Estimates, from a fitted model

# ML-estimated second-order elastic constant C33 [GPa]; ML-estimated melting temperature [kelvin]; ML-estimated volume per atom [Å³]
Ba3LaCoAsSe4 80 1700 29.2
S2Ag [I4/mcm] 72 810 19.88
Ge4Pb2Se7O7 52 950 21.2
YNi2Mn2C 218 1500 13.58
Hf3Si 226 2300 19.61
calcium bromide chloride 32.7 1000 30.0
RbZnCl3 31.6 600 28.2